Estimated by a model fitted to DFT

With estimated HSE06, we obtain for Lu on Hf's site next to P on O's site in monoclinic HfO2 in P21/c a binding energy of the complex ((Lu$_{Hf}$-P$_{O}$) (q = +1) from Lu$_{Hf}$ (q = -1) + P$_{O}$ (q = +2), energy cost of separating the pair) of 0.79 eV.
With ML-estimated HSE06, we obtain for substitutional silver neighboring substitutional aluminum (Ag$_{Si}$–Al$_{Si}$) in diamond cubic Si in Fd-3m, cubic a binding energy of the complex ((Ag$_{Si}$-Al$_{Si}$) (q = -1) from Ag$_{Si}$ (q = 0) + Al$_{Si}$ (q = -1), energy cost of separating the pair) of 0.75 eV.